Approximate values from a learned model.

With ML-r2SCAN meta-GGA, we obtain for melt-quenched amorphous Si<sub>0.64</sub>Ta<sub>0.28</sub>Ti<sub>0.08</sub>O<sub>2.14</sub> (remark: a learned potential made the glass) an energy of formation of -2.93 eV per atom.
With ML-r2SCAN meta-GGA, we obtain for orthorhombic PdZrCr<sub>4</sub> intermetallic (F222) a shear modulus of 58 GPa.
With ML-r2SCAN meta-GGA, we obtain for tetragonal HfRh<sub>5</sub>Al<sub>4</sub> intermetallic (P4/mmm) a formation enthalpy of -1.11 eV per atom.
Calculations on the (12-32) surface of Cd4HfO6 (R-3c) (from the bulk band edges) with ML-r2SCAN meta-GGA yield an ionisation energy of 5.78 eV.
With ML-r2SCAN meta-GGA, we obtain for tetragonal ZnSiAs<sub>2</sub> (I-42d) an optical dielectric constant of 11.0.
With ML-r2SCAN meta-GGA, we obtain for monoclinic Hf<sub>2</sub>NbSi<sub>2</sub>W(001) (C2) an E<sub>vac</sub> − E<sub>F</sub> of 3.79 eV.
Calculations on melt-quenched amorphous Si<sub>0.56</sub>Ti<sub>0.23</sub>B<sub>0.17</sub>Na<sub>0.04</sub>O<sub>1.855</sub> with ML-r2SCAN with HSE06's shift (remark: a learned potential made the glass; this method failed a lab check) yield an estimated optical band gap E<sub>g</sub> from the Tauc plot of 4.84 eV.
With an ML model of a dielectric-dependent hybrid + spin-orbit coupling, we obtain for the interface of SrHfO<sub>3</sub> with PbTi<sub>0.25</sub>Hf<sub>0.75</sub>O<sub>3</sub> (substrate: SrSnO<sub>3</sub>(001)) (remark: this method failed a lab check) a ΔE<sub>c</sub> (second layer relative to the first layer) of -1.83 eV.
With ML-HSE06 hybrid DFT, we obtain for tetragonal copper cadmium tin telluride Cu<sub>2</sub>CdSnTe<sub>4</sub>(101) (I-42m) (from the bulk band edges) an ionisation energy of 5.28 eV.
Calculations on hexagonal scandium telluride Sc<sub>4</sub>Te<sub>3</sub>(0001) (P6/mmm) with ML-r2SCAN+rVV10 yield a surface energy per unit area of 0.96 J m⁻².
With ML-r2SCAN+U+rVV10, we obtain for monoclinic CuGeO<sub>3</sub>(100) (P2<sub>1</sub>/c) an ionisation energy of 6.99 eV.
Calculations on melt-quenched amorphous YHfO<sub>x</sub>N<sub>y</sub> (Y:Hf = 72:28, O:N = 58:42) with ML-r2SCAN+rVV10 (remark: a learned potential made the glass) yield a formation energy E<sub>f</sub> of -2.88 eV per atom.
With ML-r2SCAN meta-GGA, we obtain for hexagonal Hf<sub>2</sub>Zr<sub>4</sub>Zn<sub>2</sub>Ru intermetallic (P-62m) an estimated E<sub>g</sub> of 0.00 eV.
Calculations on the (110) surface of Fe3Rh (Cmcm) with ML-r2SCAN meta-GGA yield an E<sub>vac</sub> − E<sub>F</sub> of 4.18 eV.
With an ML model of the study of adsorption in HSE06 (starting from r2SCAN's structures), we obtain for monoclinic Ca<sub>14</sub>GdTlZn<sub>21</sub>Ge<sub>7</sub>(011) (P2<sub>1</sub>/m) a N adsorption energy (HSE06) of -0.47 eV.
With ML-r2SCAN meta-GGA, we obtain for a neutral Y vacancy in orthorhombic bismuth yttrium oxide Bi<sub>7</sub>YO<sub>12</sub> (I2<sub>1</sub>2<sub>1</sub>2<sub>1</sub>) (Y-rich) a defect formation energy of 11.43 eV.
Calculations on an Y-for-In substitution in rhombohedral HgIn<sub>4</sub>P<sub>4</sub>S (R3m) with ML-HSE06 hybrid DFT (remark: further charges may be stable) yield a (1-/0) thermodynamic transition level above the valence band edge of 1.68 eV.
With ML-r2SCAN meta-GGA, we obtain for La15In2Ga3Ni5S35 (P212121) (at 300 K) an isotopically pure lattice thermal conductivity of 0.99 W/m-K.
With ML-r2SCAN meta-GGA, we obtain for α-FeSi2 on BeTe(001) an interface energy per unit area of 1.80 J m⁻².
Calculations on cubic TaN(100)/tetragonal AgAlSe<sub>2</sub>(110) with ML-r2SCAN+rVV10 (remark: this method failed a lab check) yield a separation work of 1.19 J m⁻².
With ML-HSE06 hybrid DFT, we obtain for orthorhombic potassium calcium iodide KCaI<sub>3</sub>(010) (Cmcm) (from the bulk band edges) an ionisation energy of 6.07 eV.
With ML-r2SCAN meta-GGA, we obtain for KLiSn2Te3 (P63mc) an optical dielectric constant of 11.7.
Calculations on monoclinic OMg<sub>3</sub>Ag(001) (P2<sub>1</sub>/m) with ML-r2SCAN meta-GGA yield an E<sub>vac</sub> − E<sub>F</sub> of 3.61 eV.
With ML-r2SCAN+rVV10, we obtain for tetragonal calcium gallium telluride CaGa<sub>6</sub>Te<sub>10</sub> (P4<sub>2</sub>/mmc) a κ<sub>L</sub> (avg., isotopically pure, 300 K, r2SCAN-BTE) of 1.20 W/m-K.
Calculations on melt-quenched amorphous Sr<sub>0.45</sub>Si<sub>0.35</sub>Nb<sub>0.2</sub>O<sub>1.65</sub> with ML-r2SCAN meta-GGA (remark: a learned potential made the glass) yield a static relative permittivity ε<sub>r</sub> of 11.1.
Calculations on orthorhombic scandium chromium telluride ScCrTe<sub>3</sub> (Cmme) with ML-r2SCAN, from the Fermi surface yield a mean intraband plasma frequency of 1.35 eV.
Calculations on Pt(111)/α-cristobalite-structured SiO<sub>2</sub>(111) with ML-r2SCAN+rVV10 with HSE06 band edges yield a barrier height Φ<sub>Bn</sub> of 5.55 eV.
With ML-HSE06 hybrid DFT, we obtain for a Dy-for-Ca substitution in zinc-blende CaTe (remark: further charges may be stable; 4f levels left out) a (0/1+) thermodynamic transition level above the valence band edge of 3.10 eV.
Calculations on Sn on S's site in Na4Ga4SeS3O4 (P-1) (in the growth that favours it most) with ML-r2SCAN with HSE06 band edges (remark: further charges may be stable) yield a formation energy for E<sub>F</sub> in the middle of the band gap of 2.46 eV.
Calculations on V3Ba on amorphous HfSiO4 with ML-r2SCAN meta-GGA (remark: a learned potential made the glass; this method failed a lab check) yield an eWF of 3.63 eV.
Calculations on melt-quenched amorphous TiAlYHfO<sub>x</sub>N<sub>y</sub> (Ti:Al:Y:Hf = 43:32:18:7, O:N = 88:12) with ML-r2SCAN with HSE06's shift (remark: a learned potential made the glass; this method failed a lab check) yield an estimated optical band gap E<sub>g</sub> from the Tauc plot of 3.84 eV.
With ML-r2SCAN+rVV10, we obtain for cubic magnesium strontium selenide Mg<sub>3</sub>SrSe<sub>4</sub>(210) (P-43m) a surface energy per unit area of 0.70 J m⁻².